Approximate values from a learned model for real and hypothetical materials

ML-r2SCAN, over all directions gives P4GeS7 (C2/m) an average electron effective mass of 0.40 m0.
ML-r2SCAN with HSE06 band edges predicts that CrSi on Si(111) (remark: this method failed a lab check) has an n-type SBH of 0.49 eV.
ML-r²SCAN predicts that SrCo2Al5 (Immm) has an E_f of -0.32 eV/atom.
ML-r²SCAN predicts that the EuSi2/Si(001) contact, with interfacial Te has an interfacial energy σ of 0.98 J/m².
ML-r²SCAN predicts that the (100) surface of C5H8NO4Tl (P21/c) has a γ_surf of 0.09 J/m².
ML-r²SCAN gives Ra2CdAs2 (Cmc21) an average linear thermal expansion coefficient at room temperature of 14.7 ×10⁻⁶ K⁻¹.
ML-HSE predicts that amorphous tantalum silicon scandium oxide (Si/(Ta+Si+Sc) = 0.32, Sc/(Ta+Si+Sc) = 0.1) (remark: a learned potential made the glass) has an estimated electronic gap counting tail states of 4.90 eV.
ML-r²SCAN predicts that YMg4Cu (Pmma) has an E_f of -0.09 eV/atom.
ML-HSE predicts that C17H9Cl2NO3K (P-1) has an estimated energy gap of 1.93 eV.
ML-r2SCAN+rVV10 with HSE06 band edges predicts that perovskite LaRhO3(110) on an orthorhombic CuSbS2(001) substrate has a valence band discontinuity ΔEv (positive if higher in LaRhO3) of -0.23 eV.
ML-r2SCAN+rVV10 predicts that Te and Li on each other's sites in RbLiBeTe2 (Cmme) (charge: 0) has a formation energy of a close antisite pair of 3.84 eV.
ML-r²SCAN gives CsRbSi4O9 (P63) a hole eff. mass of 3.8 m0.
ML-r²SCAN predicts that the (-111) surface of Sr3CaB8O16 (P-1) has a γ_surf of 0.59 J/m².
ML-r2SCAN+rVV10 gives ordered Ga0.5Al0.5S (R3m) (remark: without LO-TO splitting) a top zone-centre optical mode of 459 cm-1.
ML-r²SCAN gives a (100)-oriented surface of Hf5C4 (Cmmm) a work function of 3.67 eV.
ML-r2SCAN+rVV10 gives amorphous Si90Hf10 oxide (remark: a learned potential made the glass) a modulus of elasticity of 69 GPa.
ML-r2SCAN+rVV10 predicts that single-layer arsenene on a HfN(100) electrode has an unrelaxed work of separation W_sep of 1.71 J/m².
ML-r2SCAN+rVV10 predicts that amorphous Si49B27In24 oxide (remark: a learned potential made the glass) has a dens. of 3.24 g/cc.
ML-r2SCAN+rVV10 predicts that Sr6Ca2As2Sn5 (R-3m) has an estimated energy gap of 0.00 eV.
ML-r2SCAN+rVV10 gives a dilute Zr solute in Sb (R-3m) a dissolution energy from the elemental solute of 0.27 eV.
ML-r²SCAN predicts that ThMgAl5Zn12 (I4/mmm) has an intrinsic resistivity at 300 K of 18.1 micro-ohm cm.
ML-r²SCAN predicts that Sr and Dy on each other's sites in Dy2SrNd8O16 (P21/c) (charge: 0) has a formation energy of a close antisite pair of 0.95 eV.
ML-r2SCAN on a learned potential's paths gives Cu migration by the interstitial mechanism in Cu3GeO (Pm-3m) (charge: 2, path: the easiest) a migration barrier Em of 0.19 eV.
ML-HSE predicts that a (11-20)-oriented surface of ZnGaAsTe (R3m) (from the bulk band edges) has a VBM depth below vacuum of 5.27 eV.